ML-r2SCAN predicts that CdAl2TiO6 (R3) has an electron mass (along c) of 6 m_e.
ML-r2SCAN+U+rVV10 gives LiTl3Co2Br8 (C222) a volume of 30 Å³/atom.